{"compound": "hexagonal LaPd6Te4", "space_group": "P-6m2, No. 187", "method": "ML-r2SCAN meta-GGA", "second-order elastic constant C12 [GPa]": 94}
{"compound": "Sc4H3Te2", "space_group": "P4/ncc", "method": "ML-r2SCAN meta-GGA", "second-order elastic constant C12 [GPa]": 48}
{"compound": "orthorhombic Zn3RuRh4", "space_group": "Pmmm, No. 47", "method": "ML-r2SCAN meta-GGA", "second-order elastic constant C12 [GPa]": 170}
{"compound": "trigonal CaYAg2Bi2", "space_group": "P-3m1, No. 164", "method": "ML-r²SCAN+rVV10", "second-order elastic constant C12 [GPa]": 60}
{"compound": "monoclinic V6C5", "space_group": "C2/m, No. 12", "method": "ML-r2SCAN meta-GGA", "second-order elastic constant C12 [GPa]": 133}
{"compound": "triclinic CuTa2F12", "space_group": "P-1, No. 2", "method": "ML-r²SCAN+U+rVV10", "second-order elastic constant C12 [GPa]": 13}
{"compound": "AgAlPbS4", "space_group": "I-4", "method": "ML-r2SCAN meta-GGA", "second-order elastic constant C12 [GPa]": 24}
{"compound": "La2NiTi7", "space_group": "P4mm", "method": "ML-r2SCAN meta-GGA", "second-order elastic constant C12 [GPa]": 50}